Surrogate-model predictions

1. hexagonal La2O3 (P-3m1), Mg on La's site next to interstitial Mn: ML-predicted HSE06 binding energy (positive if they attract) (Mg_La(-1) + Mn_i(+1) → Mg_La–Mn_i(0)) 0.85 eV
2. α-quartz SiO2 (P3221, no. 154), pair made of a Si-on-O antisite and a F interstitial (Si_O–F_i): ML-estimated HSE06 binding energy (positive if they attract) (Si_O(+2) + F_i(-1) → Si_O–F_i(+1)) 4.68 eV
3. monoclinic Ga2O3, pair made of Zr on the Ga site and a Fe interstitial (Zr_Ga–Fe_i): ML-estimated HSE06 binding energy (positive if they attract) (Zr_Ga(+1) + Fe_i(0) → Zr_Ga–Fe_i(+1)) 0.11 eV
4. monoclinic ZrO2 (P21/c), In on Zr's site next to interstitial Cr: ML-estimated HSE06 binding energy (positive if they attract) (In_Zr(-1) + Cr_i(+2) → In_Zr–Cr_i(+1)) 0.77 eV
5. α-Al2O3 (R-3c, no. 167), pair made of Ca on the Al site and Ga on the O site (Ca_Al–Ga_O): ML-estimated HSE06 binding energy (positive if they attract) (Ca_Al(-1) + Ga_O(-1) → Ca_Al–Ga_O(-2)) -0.2 eV
6. zinc blende Si0.5Ge0.5, pair made of K on the Si site and P on the Ge site (K_Si–P_Ge), ordered mixed crystal: estimated HSE06 binding energy (positive if they attract) (K_Si(0) + P_Ge(+1) → K_Si–P_Ge(+1)) 1.18 eV
7. β-SiC, pair made of N on the C site and a Na interstitial (N_C–Na_i): ML-estimated HSE06 binding energy (positive if they attract) (Fermi level at mid-gap) -0.55 eV
8. ordered Hf0.5Zr0.5O2 (Pc, no. 7), pair made of Na on the Hf site and S on the O site (Na_Hf–S_O), ordered mixed crystal: ML-estimated HSE06 binding energy (positive if they attract) (between neutral defects) 3.96 eV
9. diamond cubic Si (Fd-3m), interstitial Cu next to interstitial Fe: ML-estimated HSE06 binding energy (positive if they attract) (Fermi level at the conduction band's bottom) 0.42 eV
10. zinc blende GaAs, pair made of Se on the As site and a N interstitial (Se_As–N_i): ML-HSE06 binding energy (positive if they attract) (between neutral defects) 1.33 eV
11. MgO (Fm-3m, no. 225), pair made of C on the Mg site and N on the O site (C_Mg–N_O): ML-HSE06 binding energy (positive if they attract) (C_Mg(-2) + N_O(-1) → C_Mg–N_O(-3)) 0.98 eV
12. monoclinic HfO2, pair made of Mg on the Hf site and interstitial O (Mg_Hf–O_i): ML-estimated HSE06 binding energy (positive if they attract) (Mg_Hf(-2) + O_i(0) → Mg_Hf–O_i(-2)) 0.6 eV
13. 2H-WS2 (P63/mmc, no. 194), pair made of N on the S site and Y on the W site (N_S–Y_W): ML-HSE06 binding energy (positive if they attract) (N_S(-1) + Y_W(-2) → N_S–Y_W(-3)) -0.71 eV
14. wurtzite GaN, pair made of Na on the Ga site and Sc on the Ga site (Na_Ga–Sc_Ga): surrogate HSE06 binding energy (positive if they attract) (Na_Ga(0) + Sc_Ga(0) → Na_Ga–Sc_Ga(0)) 0.09 eV
15. BN (F-43m, no. 216), pair made of a B-on-N antisite and Ta on the B site (B_N–Ta_B): estimated HSE06 binding energy (positive if they attract) (Fermi level at the valence band's top) 0.4 eV
16. hafnon (HfSiO4), pair made of Zn on the Si site and a Si vacancy (Zn_Si–V_Si): surrogate HSE06 binding energy (positive if they attract) (Zn_Si(+2) + v_Si(0) → Zn_Si–v_Si(+2)) 1.19 eV
17. C (Fd-3m), interstitial F next to interstitial Fe: ML-estimated HSE06 binding energy (positive if they attract) (Fermi level at mid-gap) 1.81 eV
18. zinc-blende InP (F-43m), S on P's site next to Si on P's site: surrogate HSE06 binding energy (positive if they attract) (S_P(+1) + Si_P(-1) → S_P–Si_P(0)) 0.26 eV
19. cubic Y2O3 (Ia-3, no. 206), pair made of Sn on the Y site and Zr on the Y site (Sn_Y–Zr_Y): surrogate HSE06 binding energy (positive if they attract) (Sn_Y(-1) + Zr_Y(-1) → Sn_Y–Zr_Y(-2)) 0.58 eV
20. diamond-cubic Ge (Fd-3m, no. 227), pair made of substitutional Ga and a vanadium interstitial: ML-HSE06 binding energy (positive if they attract) (Fermi level at mid-gap) 0.7 eV
21. tetragonal SrTiO3 (I4/mcm), interstitial Fe next to interstitial Li: estimated HSE06 binding energy (positive if they attract) (Fermi level at mid-gap) -0.04 eV
22. wurtzite AlN (P63mc, no. 186), pair made of Re on the Al site and interstitial N (Re_Al–N_i): ML-predicted HSE06 binding energy (positive if they attract) (Re_Al(0) + N_i(-1) → Re_Al–N_i(-1)) 1.74 eV
23. InGaZnO4 (P2/m), F on O's site next to W on In's site, an ordered alloy: surrogate HSE06 binding energy (positive if they attract) (F_O(+1) + W_In(+3) → F_O–W_In(+4)) -0.91 eV
24. rutile GeO2 (P42/mnm), Y on Ge's site next to interstitial Ni: ML-predicted HSE06 binding energy (positive if they attract) (Y_Ge(0) + Ni_i(+2) → Y_Ge–Ni_i(+2)) 0.62 eV
25. rutile SnO2 (P42/mnm), Mo on Sn's site next to a vacancy of O: ML-estimated HSE06 binding energy (positive if they attract) (Mo_Sn(0) + v_O(0) → Mo_Sn–v_O(0)) 0.52 eV